Estimates, from a fitted model

For each compound: ML-estimated band-gap energy [eV]; ML-estimated atomic volume [Å³ per atom]; ML-estimated coefficient of linear thermal expansion [10⁻⁶ K⁻¹]
PbPt2O3, 0.96 14.11 9
Fe2CF2, 2.14 11.37 16
PbHf0.5Ti0.5O3, 3.54 13.45 6.5
TeZnCl, 2.18 27.3 20
Rb0.04Tl3.96SiSe3, 1.18 28.7 21
SrYb1.94V0.06O4, 4.19 13.94 10
tetragonal Ge0.9Sn0.1O2 (P4_2/mnm, no. 136), 4.48 9.58 5.6
Na2CdSn2S6, 2.61 25.9 15
Ir1.39Ti0.61O4 (Pbcn), 0.88 10.47 5.5
BaSe4Sm2, 2.14 29.1 13
Cs2SnI4.6Cl1.4, 1.58 41.5 41
NiZnS2O6, 4.01 12.20 13
Ge3P4, 1.15 20.5 9
CsBr0.4Cl0.6, 7.40 37.3 47
Cs1.44Cu0.36S, 2.76 37.7 30
SrSnO2.55S0.45, 3.04 14.95 10
Ag4Os3Se6S2, 0.43 20.1 9
MnGe1.8Sn0.2O6, 2.43 10.02 6.0
TlBi0.98Ga0.02S2, 0.61 26.7 17
Si0.2Ge0.8S2, 3.37 24.1 10
BrCl5, 2.82 28.7 47
Rb2KCaF6, 6.26 18.94 27
SrIn1.6Sc0.4S4, 2.46 23.6 12
Ge0.15Si0.85O2, 7.46 12.74 12
ZnSiAg2Se4, 2.36 23.7 7.3
monoclinic Ti(SO3)2 (P2_1/c, no. 14), 3.16 13.87 16
Bi2Te2O0.25Se0.75, 0.28 30.9 16
Ca5.4Mg0.6Al4B14O33, 7.54 8.95 7.8
Rb1.56Ni0.3Ti7.7O16, 2.86 12.45 9
Nd3S(FO2)3, 6.05 13.42 14
Ca2.82Ba0.18Co2O6, 1.44 11.99 12
Tl6WS0.36O11.64, 2.46 15.35 15